Learned estimates of DFT results (not calculations).

ML-r2SCAN+U gives CdCu8Co3(PO4)8 (P1) a mean atomic volume of 11.2 Å³/atom.
ML-r2SCAN predicts that Sr₂Ag₂GeSi (P3m1) has a longitudinal elastic wave velocity (v_l) of 4.02 km s⁻¹.
ML-r2SCAN gives Hf6Mg5Sc12In10 (P4/mmm) an Im ε_inter at ħω = 1.25 eV of 32.4.
ML-r2SCAN gives ScV6Ge6 (P6/mmm) a Debye temperature T_D of 551 K.